Machine-learning estimates, not calculations

Calculations on the nearest-neighbour configuration of Li substituting for Al and substitutional C on the Al site in alpha-Al2O3 with ML-estimated HSE06 yield a complex binding energy, C_Al(-1) + Li_Al(-2) → C_Al–Li_Al(-3) of -0.25 eV.